According to ML-r2SCAN+U, Ba2UFe3Ni2O11 [I4/mmm] has an electron band mass of 7.9 mₑ. According to ML-r2SCAN+U, Li2NiP2O7 [P21] has an electron band mass of 33 mₑ. At the ML-HSE06+SOC level, Na2Bi4Pd2Se2O15 [Imma] shows an electron band mass of 0.97 mₑ. According to ML-r2SCAN+U, Mn4Fe2Bi4BO18 [P3m1] has an electron band mass of 2.59 mₑ.